Machine-learning estimates, not calculations

Q: What does estimated HSE06 hybrid DFT give for O(Al)–Sr(Al) in alpha-alumina?
A: The binding energy (positive if they attract) (O_Al(+2) + Sr_Al(+1) → O_Al–Sr_Al(+3)) is 1.5 eV.

Task: estimate the ML-predicted HSE06 hybrid DFT result for I on O's site next to Na on La's site in hexagonal La2O3 (space group P-3m1).
Answer: binding energy (positive if they attract) (I_O(+3) + Na_La(0) → I_O–Na_La(+3)) 2.28 eV

Q: What does ML-estimated HSE06 hybrid DFT give for C on La's site next to Sr on La's site in rhombohedral LaAlO3 (space group R-3c)?
A: The binding energy (positive if they attract) (C_La(-4) + Sr_La(-1) → C_La–Sr_La(-5)) is -0.3 eV.

Q: What does ML-HSE06 hybrid DFT give for Y(Al)–Li(i) in wurtzite aluminum nitride (space group P63mc, hexagonal)?
A: The binding energy (positive if they attract) (Fermi level at the conduction band's bottom) is 0.78 eV.

Task: estimate the surrogate HSE06 hybrid DFT result for La(Ti)–V(Ti) in rutile (titanium dioxide).
Answer: binding energy (positive if they attract) (La_Ti(-1) + v_Ti(0) → La_Ti–v_Ti(-1)) 0.59 eV

Q: What does ML-HSE06 hybrid DFT give for V(Ga)–O(i) in zinc-blende gallium phosphide (space group F-43m, cubic)?
A: The binding energy (positive if they attract) (v_Ga(-1) + O_i(0) → v_Ga–O_i(-1)) is 1.19 eV.

Task: estimate the ML-estimated HSE06 hybrid DFT result for P(C)–F(i) in cubic carbon (space group Fd-3m, cubic).
Answer: binding energy (positive if they attract) (between neutral defects) 5.78 eV

Q: What does estimated HSE06 hybrid DFT give for Ca on Ga's site next to interstitial Ni in CuAu-I ordered InGaAs2 (space group P-4m2) (an ordered alloy)?
A: The binding energy (positive if they attract) (Ca_Ga(-1) + Ni_i(0) → Ca_Ga–Ni_i(-1)) is 0.22 eV.

Q: What does ML-predicted HSE06 hybrid DFT give for Ti(Hf)–Zn(Zr) in monoclinic ordered Hf0.5Zr0.5O2 (space group Pc, monoclinic) (modeled as an ordered alloy)?
A: The binding energy (positive if they attract) (Fermi level at the host's own trapped hole's level) is 0.22 eV.

Task: estimate the estimated HSE06 hybrid DFT result for I(O)–Sn(Hf) in monoclinic hafnium oxide (space group P21/c, monoclinic).
Answer: binding energy (positive if they attract) (I_O(+1) + Sn_Hf(0) → I_O–Sn_Hf(+1)) 0.59 eV

Task: estimate the estimated HSE06 hybrid DFT result for Be(Ga)–Ga(N) in wurtzite gallium nitride.
Answer: binding energy (positive if they attract) (Be_Ga(-1) + Ga_N(+4) → Be_Ga–Ga_N(+3)) 3.92 eV

Q: What does estimated HSE06 hybrid DFT give for C(O)–V(O) in α-tin monoxide?
A: The binding energy (positive if they attract) (between neutral defects) is 0.55 eV.

Q: What does estimated HSE06 hybrid DFT give for Li(Zn)–H(i) in cubic zinc telluride (space group F-43m, cubic)?
A: The binding energy (positive if they attract) (Fermi level at mid-gap) is 0.71 eV.

Q: What does ML-estimated HSE06 hybrid DFT give for Fe(i)–H(i) in zinc-blende Si0.5Ge0.5 (modeled as an ordered alloy)?
A: The binding energy (positive if they attract) (Fe_i(+1) + H_i(-1) → Fe_i–H_i(0)) is 0.95 eV.

Task: estimate the surrogate HSE06 hybrid DFT result for B(Zr)–W(Zr) in monoclinic zirconia.
Answer: binding energy (positive if they attract) (B_Zr(-1) + W_Zr(0) → B_Zr–W_Zr(-1)) 0.27 eV

Q: What does estimated HSE06 hybrid DFT give for Te(O)–Fe(i) in ceria (CeO2) (space group Fm-3m, cubic)?
A: The binding energy (positive if they attract) (Te_O(0) + Fe_i(+1) → Te_O–Fe_i(+1)) is 0.47 eV.

Q: What does ML-HSE06 hybrid DFT give for Sn(Si)–Be(i) in alpha-quartz silica?
A: The binding energy (positive if they attract) (Fermi level at the conduction band's bottom) is 1.26 eV.

Q: What does ML-predicted HSE06 hybrid DFT give for Re(W)–Ta(W) in 2H-tungsten diselenide (space group P63/mmc, hexagonal)?
A: The binding energy (positive if they attract) (Re_W(+1) + Ta_W(-1) → Re_W–Ta_W(0)) is 0.37 eV.

Q: What does ML-estimated HSE06 hybrid DFT give for Al on Si's site next to interstitial Cl in diamond cubic Si (space group Fd-3m)?
A: The binding energy (positive if they attract) (Al_Si(-1) + Cl_i(+1) → Al_Si–Cl_i(0)) is 1 eV.

Q: What does ML-estimated HSE06 hybrid DFT give for C(Mg)–Cr(i) in periclase (magnesium oxide)?
A: The binding energy (positive if they attract) (C_Mg(+2) + Cr_i(+1) → C_Mg–Cr_i(+3)) is 0.73 eV.

Q: What does ML-predicted HSE06 hybrid DFT give for Se(P)–Y(In) in zinc-blende indium phosphide (space group F-43m, cubic)?
A: The binding energy (positive if they attract) (Se_P(+1) + Y_In(0) → Se_P–Y_In(+1)) is 0.08 eV.

Task: estimate the estimated HSE06 hybrid DFT result for Mg(B)–C(i) in h-boron nitride.
Answer: binding energy (positive if they attract) (Mg_B(-1) + C_i(-1) → Mg_B–C_i(-2)) 0.44 eV

Q: What does ML-HSE06 hybrid DFT give for N on Sb's site next to a vacancy of Ga in zinc-blende GaSb (space group F-43m)?
A: The binding energy (positive if they attract) (Fermi level at the valence band's top) is 0.36 eV.

Q: What does ML-HSE06 hybrid DFT give for Ba on Ga's site next to interstitial Fe in beta-Ga2O3 (space group C2/m)?
A: The binding energy (positive if they attract) (Ba_Ga(0) + Fe_i(+2) → Ba_Ga–Fe_i(+2)) is 0.49 eV.